formula	symmetry	theory	remark	result
glassy Pb-Ga-Zr-O (cation ratio Pb:Ga:Zr = 85:10:5)	-	ML-r²SCAN+rVV10	a learned potential made the glass	dens. 7.73 g/cm3
glassy Se-P-Ge (21 at.% P and 20 at.% Ge, balance Se)	-	ML-r2SCAN	a learned potential made the glass	static dielectric constant ε0 9.4
Ge2Se5O	P1	ML-HSE06	-	predicted Eg 1.85 eV
Mg3In3Cl10F5	Cmm2	ML-r²SCAN+rVV10	-	bulk modulus B0 32.1 GPa